crystal & space group & case & method & remark & result \\
\hline
LiNiSn & P-62m, no. 189 & (11-21) facet & ML-DFT-r2SCAN & - & work function 3.97 eV \\
KPbRhCl6 & P-31c, no. 163 & (2-1-14) facet & ML-DFT-r2SCAN & - & ionization energy 6.39 eV \\
InAsSb (Sb content 50%)/Al0.4375Ga0.5625As0.25Sb0.75 heterostructure on a (110) InAs0.1875P0.8125 substrate & - & - & ML-HSE06+SOC & this method failed a lab check & hole barrier from the first layer into the second 0.30 eV \\
La2MgIr2 & Immm & - & ML-DFT-r2SCAN & - & shear modulus 24.3 GPa \\
Bi2MgRuO6 & P21/c & - & ML-DFT-r2SCAN & - & formation energy -1.55 eV per atom \\
NbCr2 on 3C-SiC(110) & - & - & ML-DFT-r2SCAN & - & interface energy 1.98 J/m² \\
Ba3Sc2Cr2Sb2O5 & I4/mmm, no. 139 & - & ML-DFT-PBEsol & - & phonon-limited resistivity at 300 K 83 μΩ cm \\
ScCuAl4 & I4/mmm, no. 139 & - & ML-DFT-r2SCAN & - & phonon-limited resistivity at 300 K 10.6 μΩ cm \\
BaMg2P2 & P-3m1 & Li on Mg's site & ML-r²SCAN+rVV10 with HSE06 band edges & further charges may be stable & transition level above valence band (0/-1) 0.16 eV \\
Ni13Ga2 & P-1, no. 2 & - & ML-PBEsol+SOC & - & phonon-limited resistivity at 300 K 7.8 μΩ cm \\
Xe (110) [Fm-3m] grown on MoTe2 (0001) [P63/mmc] & - & - & ML-r²SCAN+rVV10 & this method failed a lab check & work of separation 0.15 J/m² \\
WGa2Ni & P4/mmm, no. 123 & - & ML-DFT-r2SCAN & - & bulk modulus 197 GPa \\
SrFe4As12 skutterudite & - & (110) facet & ML-DFT-r2SCAN & - & work function 4.52 eV \\
La0.5Y0.5ScO3/SrSnO3 heterostructure on a (001) KTaO3 substrate & - & - & an ML model of a dielectric-dependent hybrid+SOC & this method failed a lab check & hole barrier from the first layer into the second 0.74 eV \\
Cu & P63/mmc, no. 194 & (10-11) facet & ML-DFT-r2SCAN & - & work function 4.69 eV \\
a-Fe70B23Co7 & - & - & ML-DFT-r2SCAN & a learned potential made the glass & density 7.38 g/cm³ \\